Te(Se) in ordered Mg0.4Zn0.6Te0.2Se0.8 (I-4m2, tetragonal) (growth conditions giving the lowest defect formation energy) was studied in ML-r²SCAN+rVV10 with HSE06 band edges (remark: further charges may be stable), where its formation energy with Fermi level at valence band top (charge 0) equals 0.02 eV.

Within ML-r²SCAN+rVV10 with HSE06 band edges, F(Te) in GaTe (R-3m, rhombohedral) (growth conditions giving the lowest defect formation energy) (remark: further charges may be stable) is found to have a formation energy with Fermi level at valence band top (charge 0) of 1.76 eV.

Within ML-r²SCAN+rVV10 with HSE06 band edges, Mn(Mg) in HgMg2MnTe4 (I-42m, tetragonal) (growth conditions giving the lowest defect formation energy) (remark: further charges may be stable) is found to have a formation energy with Fermi level at valence band top (charge 0) of -0.07 eV.

Within ML-r²SCAN with HSE06 band edges, P(O) in OP2Si2 (Cmc2_1, orthorhombic) (growth conditions giving the lowest defect formation energy) (remark: further charges may be stable) is found to have a formation energy with Fermi level at valence band top (charge 0) of 1.75 eV.

H(S) in Ge3S4Te2 (C2, monoclinic) (growth conditions giving the lowest defect formation energy) was studied in ML-r²SCAN+rVV10 with HSE06 band edges (remark: further charges may be stable), where its formation energy with Fermi level at valence band top (charge 0) equals 1.59 eV.

Within ML-r²SCAN+rVV10 with HSE06 band edges, interstitial Sn in SnTe (R3m) (in the growth that favours it most) (remark: further charges may be stable) is found to have a formation energy with Fermi level at valence band top (charge 0) of 2.08 eV.

Within ML-r²SCAN with HSE06 band edges, Al on Zn's site in Sr2ZnS3 (Pnma) (in the growth that favours it most) (remark: further charges may be stable) is found to have a formation energy with Fermi level at valence band top (charge 0) of 1.13 eV.

Within ML-r²SCAN+rVV10 with HSE06 band edges, As(Al) in AlAs8Tl7 (F-43m, cubic) (growth conditions giving the lowest defect formation energy) (remark: further charges may be stable) is found to have a formation energy with Fermi level at valence band top (charge 0) of 0.88 eV.

Ir on Pd's site in In4IrPd7S14 (Pnma) (in the growth that favours it most) was studied in ML-r²SCAN with HSE06 band edges (remark: further charges may be stable), where its formation energy with Fermi level at valence band top (charge 0) equals 0.88 eV.

Within ML-r²SCAN with HSE06 band edges, Bi(i) in Ac3Ag3Bi4 (I-43d, cubic) (growth conditions giving the lowest defect formation energy) (remark: further charges may be stable) is found to have a formation energy with Fermi level at valence band top (charge 0) of 3.36 eV.

Dysprosium at the tin position in Ba5SnTe6 (C2/m, #12) (defect formation energy minimized over growth conditions) was studied in ML-r²SCAN+rVV10 with HSE06 band edges (remark: further charges may be stable), where its formation energy with Fermi level at valence band top (charge 0) equals 1.04 eV.

Sc on Hf's site in HfS2 (P-3m1) (in the growth that favours it most) was studied in ML-r²SCAN+rVV10 with HSE06 band edges (remark: further charges may be stable), where its formation energy with Fermi level at valence band top (charge 0) equals 1.22 eV.

Sn on Bi's site in Bi6HfO8(PO4)2 (C2) (in the growth that favours it most) was studied in ML-r²SCAN with HSE06 band edges (remark: further charges may be stable), where its formation energy with Fermi level at valence band top (charge 0) equals 2.05 eV.

O(Sb) in ordered In0.75Al0.25Sb (P-43m, cubic) (growth conditions giving the lowest defect formation energy) was studied in ML-r²SCAN+rVV10 with HSE06 band edges (remark: further charges may be stable), where its formation energy with Fermi level at valence band top (charge 0) equals 3.98 eV.

Within ML-r²SCAN with HSE06 band edges, Ta(U) in Li4O5U (I4/m, tetragonal) (growth conditions giving the lowest defect formation energy) (remark: further charges may be stable) is found to have a formation energy with Fermi level at valence band top (charge 0) of 1.65 eV.

Cl(Te) in ordered MgTe0.25Se0.75 (R3m, rhombohedral) (growth conditions giving the lowest defect formation energy) was studied in ML-r²SCAN+rVV10 with HSE06 band edges (remark: further charges may be stable), where its formation energy with Fermi level at valence band top (charge 0) equals 1.23 eV.